compound, symmetry, functional, remark, result
Sc8BAl3, No. 186, ML-r2SCAN meta-GGA, -, net magnetization 0.053 μB/atom
Ba2Sr3WZn5, No. 72, ML-r2SCAN meta-GGA, "probably metallic, and in good metals electrons carry most of the heat", lower limit of lattice thermal conductivity 0.364 W/m·K